Estimates, from a fitted model

Cs1 Rb1 S1 (P4/nmm), ML-estimated band gap E_g: 2.65 eV (RT)
GaP0.22Sb0.78, ML-estimated band gap E_g: 0.72 eV (RT)